Ag2 Se2 Sr1 in P-3m1, trigonal was studied in ML-r2SCAN+rVV10 shifted to the HSE06 gap, where its estimated absorption onset relative to the band gap equals 0.03 eV.